{"formula": "cubic LaPd3 (110) grown on tetragonal MgGeAs2 (101), coincidence cell 3", "xc": "ML-r2SCAN+rVV10", "remark": "this method failed a lab check", "work of interfacial separation [J m⁻²]": 2.23}
{"formula": "P-3m1 MgCl2(0001) on F-43m ZnTe(111)B", "xc": "ML-r2SCAN+rVV10", "remark": "this method failed a lab check", "work of interfacial separation [J m⁻²]": 0.18}
{"formula": "cubic VN (100) grown on cubic GaSb (100)", "xc": "ML-r2SCAN+rVV10", "remark": "this method failed a lab check", "work of interfacial separation [J m⁻²]": 0.89}
{"formula": "tetragonal TiAl (101) grown on tetragonal Sr2Nb5O9 (001)", "xc": "ML-r2SCAN+rVV10", "remark": "this method failed a lab check", "work of interfacial separation [J m⁻²]": 1.91}
{"formula": "tetragonal TiGa3 (001) grown on cubic Ag2O (100)", "xc": "ML-r2SCAN+rVV10", "remark": "this method failed a lab check", "work of interfacial separation [J m⁻²]": 3.70}
{"formula": "Pm-3m FeCo(110) on Fd-3m Si(100)", "xc": "ML-r2SCAN+rVV10", "remark": "this method failed a lab check", "work of interfacial separation [J m⁻²]": 3.32}
{"formula": "hexagonal Sr3GaN3 (0001) grown on cubic ZnAl2O4 (111)", "xc": "ML-r2SCAN+rVV10", "remark": "this method failed a lab check", "work of interfacial separation [J m⁻²]": 2.64}
{"formula": "I41/amd Mo2N(100) on I4/mcm Ba3SiO5(001)", "xc": "ML-r2SCAN+rVV10", "remark": "this method failed a lab check", "work of interfacial separation [J m⁻²]": 1.12}
{"formula": "cubic YN (100) grown on cubic BeTe (100)", "xc": "ML-r2SCAN+rVV10", "remark": "this method failed a lab check", "work of interfacial separation [J m⁻²]": 1.53}
{"formula": "cubic SrMnO3 (110) grown on cubic CrN (100)", "xc": "ML-r2SCAN+rVV10", "remark": "this method failed a lab check", "work of interfacial separation [J m⁻²]": 1.97}
{"formula": "cubic Li (110) grown on cubic SrS (100)", "xc": "ML-r2SCAN+rVV10", "remark": "this method failed a lab check", "work of interfacial separation [J m⁻²]": 0.54}
{"formula": "orthorhombic Co2Si (101) grown on tetragonal La2O2Te (101)", "xc": "ML-r2SCAN+rVV10", "remark": "this method failed a lab check", "work of interfacial separation [J m⁻²]": 1.31}